| crystal | symmetry | system | method | thermal-conductivity-weighted median phonon lifetime [ps] |
|---|---|---|---|---|
| rhombohedral Ga2Be3ZrS8 | R3 | calculated at 300 K | ML-r2SCAN | 33.5 |
| monoclinic CoY2GeO6 | P21/c | calculated at 300 K | ML-r2SCAN+U | 10.2 |
| monoclinic TaGaO4 | P2/c | calculated at 300 K | ML-r2SCAN | 10.8 |
| orthorhombic BiCa3O3I3 | Pnma | calculated at 300 K | ML-r2SCAN | 4.2 |
| triclinic SnZr3Ge2O12 | P1 | calculated at 300 K | ML-r2SCAN | 5.6 |
| monoclinic CdMg2TeO6 | P21/c | calculated at 300 K | ML-r2SCAN | 6.6 |
| Hf2TiSe6 | C2/m | at 300 K | ML-r2SCAN+rVV10 | 24.0 |
| trigonal CuGdTeO6 | P-31c | calculated at 300 K | ML-r2SCAN | 15.8 |
| Bi2MgSnO6 | P21/c | at 300 K | ML-r2SCAN | 11.1 |
| hexagonal YbRbS2 | P63/mmc | calculated at 300 K | ML-r2SCAN+rVV10 | 16.8 |
| rhombohedral CdAt2 | R-3m | calculated at 300 K | ML-r2SCAN+rVV10 | 9.7 |
| orthorhombic Al4BaS7 | Pmn21 | calculated at 300 K | ML-r2SCAN | 1.77 |